A fitted model's guesses for real and hypothetical materials (not calculations).

Formula	Symmetry	Case	Theory	Remark	Result
CrGe3Ho	P6_3/mmc, hexagonal	(10-11) facet	ML-DFT (r2SCAN)	-	work function 4.07 eV
bilayer of Th3Br4Cl	-	-	ML-r2SCAN+rVV10	this method failed a lab check	W_sep 0.244 J/m²
Ac2AgSbSe5	P-4m2, tetragonal	-	ML-hybrid DFT (HSE06)	-	estimated band gap Eg 0.57 eV
a-Sn0.41Ge0.29S0.23Te0.07	-	-	ML-r2SCAN+rVV10	a learned potential made the glass	modulus of elasticity 42.6 GPa